crystal	space group	system	method	remark	result
trigonal Ge₃Se₂Te	P3m1	substitutional nitrogen on the selenium site	ML-HSE06	further charges may be stable	ε(0/−1) − E_v 0.00 eV
trigonal Al₂Ce₂Lu₁₀O₄₂Pt₃Sn₇	P3̄m1	neutral oxygen vacancy, O-rich conditions	ML-r2SCAN	-	formation energy 2.33 eV
monoclinic As₄N₈PbSn	Pc	(011) facet	ML-r2SCAN+rVV10	-	surface energy 0.93 J m-2
monoclinic BaGeSe₂	C2/c	-	ML-r2SCAN+rVV10	-	hole mass 1.56 m_e
Ba	P63/mmc	dilute La solute	ML-r2SCAN	-	heat of solution with respect to the pure elemental solute 0.53 eV
MnCrTe2	Pmna	-	ML-r2SCAN+rVV10	-	predicted energy gap 0.04 eV
trigonal Ba₂Fe₂GeO₈Y	P3	-	ML-r2SCAN+U	-	hole mass 11.2 m_e
orthorhombic silver tetraiodomercurate (Ag₂HgI₄)	Pmn2₁	(010) facet, from the bulk band edges	ML-HSE06	-	IP 6.49 eV